Machine-learning estimates, not calculations

Q: What does ML-estimated r2SCAN+rVV10 give for rhombohedral KPrO2(0001) on top of monoclinic AlNbO4(001)?
A: The work of separation is 0.62 J m-2.

Task: estimate the ML-estimated r2SCAN+rVV10 result for cubic InSb(100) on top of orthorhombic Ca2Ge(100).
Answer: work of separation 1.36 J m-2

Task: estimate the ML-estimated r2SCAN+rVV10 result for TiSi2(010) [Cmcm] on top of cubic MgTe2(100) (remark: this method failed a lab check: work of separation).
Answer: work of separation 1.37 J m-2

Task: estimate the ML-estimated r2SCAN+rVV10 result for I4/mcm Ba3TiS5(001) on Pm-3m SrZrO3(100).
Answer: work of separation 0.98 J m-2

Task: estimate the ML-estimated r2SCAN+rVV10 result for R-3m Ti8C5(0001) on P63/mmc V2GaC(0001).
Answer: work of separation 6.31 J m-2

Task: estimate the ML-estimated r2SCAN+rVV10 result for hexagonal TiB2(0001) on top of fcc Pd(100).
Answer: work of separation 5.78 J m-2

Task: estimate the ML-estimated r2SCAN+rVV10 result for fcc Cu(111) on top of rhombohedral RbLuSe2(10-14) (remark: this method failed a lab check: work of separation).
Answer: work of separation 0.87 J m-2

Q: What does ML-estimated r2SCAN+rVV10 give for hexagonal WS2(0001) on top of monoclinic Te2O5(10-1)?
A: The work of separation is 0.27 J m-2.

Q: What does ML-estimated r2SCAN+rVV10 give for L12 ThRh3(100) on top of orthorhombic SrN6(011) (remark: this method failed a lab check: work of separation)?
A: The work of separation is 1.09 J m-2.

Task: estimate the ML-estimated r2SCAN+rVV10 result for cubic TmAu(100) on top of orthorhombic RbO(013) (remark: this method failed a lab check: work of separation).
Answer: work of separation 0.55 J m-2

Q: What does ML-estimated r2SCAN+rVV10 give for α-Pt2Si(112) on top of tetragonal LaOF(101) (remark: this method failed a lab check: work of separation)?
A: The work of separation is 1 J m-2.

Q: What does ML-estimated r2SCAN+rVV10 give for P63/m Nb3S4(10-10) on P4/mbm Ta3B2(100)?
A: The work of separation is 3.5 J m-2.

Task: estimate the ML-estimated r2SCAN+rVV10 result for Heusler Co2MnGe(110) on top of rhombohedral IrF3(10-14) (remark: this method failed a lab check: work of separation).
Answer: work of separation 2.92 J m-2

Q: What does ML-estimated r2SCAN+rVV10 give for perovskite YScO3(001) on top of tetragonal CuGaSe2(110)?
A: The work of separation is 1.27 J m-2.

Task: estimate the ML-estimated r2SCAN+rVV10 result for α-Pt2Si(100) on top of orthorhombic Sc2Te3(001) (remark: this method failed a lab check: work of separation).
Answer: work of separation 1.44 J m-2

Q: What does ML-estimated r2SCAN+rVV10 give for Cu(111) on Ca-ended CaZrO3(010) (orthorhombic perovskite structure) (remark: this method failed a lab check: a work of adhesion's change between two substrates)?
A: The work of separation is 1.14 J m-2.

Task: estimate the ML-estimated r2SCAN+rVV10 result for L12 ThRh3(111) on top of tetragonal Ta2Si(211).
Answer: work of separation 4.29 J m-2

Q: What does ML-estimated r2SCAN+rVV10 give for fcc Cu(110) on top of cubic K2SnCl6(110) (remark: this method failed a lab check: work of separation)?
A: The work of separation is 1.01 J m-2.

Q: What does ML-estimated r2SCAN+rVV10 give for a Cu3Au(111)/IrO2(100) stack (remark: this method has passed no lab check, and failed one on pairs that react)?
A: The work of separation is 2.28 J m-2.

Task: estimate the ML-estimated r2SCAN+rVV10 result for monoclinic ZrS3(001) on top of monoclinic As2Se3(010).
Answer: work of separation 0.26 J m-2

Q: What does ML-estimated r2SCAN+rVV10 give for hexagonal NdGa2(0001) on top of trigonal InSiTe3(0001) (remark: this method failed a lab check: work of separation)?
A: The work of separation is 1.92 J m-2.

Task: estimate the ML-estimated r2SCAN+rVV10 result for cubic V3Si(110) on top of orthorhombic Ag2GeO3(001) (remark: this method failed a lab check: work of separation).
Answer: work of separation 4 J m-2

Task: estimate the ML-estimated r2SCAN+rVV10 result for tetragonal Ta3B2(110) on top of CsCl-type NdHg(100).
Answer: work of separation 3.5 J m-2

Task: estimate the ML-estimated r2SCAN+rVV10 result for tetragonal TiAl(001) on top of PbFCl-type BaHBr(001) (remark: this method failed a lab check: work of separation).
Answer: work of separation 0.68 J m-2